{"compound": "1L PdSe2 on a NiAl(110) electrode", "method": "ML-r2SCAN+rVV10", "ideal work of separation (unrelaxed) [J/m²]": 2.63}